Estimates, from a fitted model

For each compound: ML-estimated bulk modulus [GPa]; ML-estimated thermal conductivity k [W/(cm K)]; ML-estimated Young modulus [gigapascals]
AuMgO2 154 0.165 175
GdPd11 168 0.381 137
Cr6N5 262 0.102 396
Co2SrAl2O7 102 0.0358 128
LaSn5Ir 81 0.124 93
SrMg3TiN4 110 0.0335 166
TiAgO 149 0.051 155
Ti0.9Sn0.1Se0.99 86 0.0148 127
PH4Fe4O6I 54 0.0236 63
C0.15N0.85Re3 405 0.366 500
AgBTe2 (Fm-3m) 51 0.0194 53
NaZn2CdBr5.6Cl1.4 16.0 0.0062 19.1
SmB26C10 182 0.326 295
Tm2Co2Pb 85 0.101 101
GdPd2.55Cu0.45B0.35 137 0.182 122
BaFe2As0.87P1.13 76 0.0308 124